Properties predicted by machine learning for known or invented materials:

formula & symmetry & functional & shear modulus [GPa] \\
\hline
Hf10Zr3Nb2Si9 & C2/m & ML-r²SCAN & 99 \\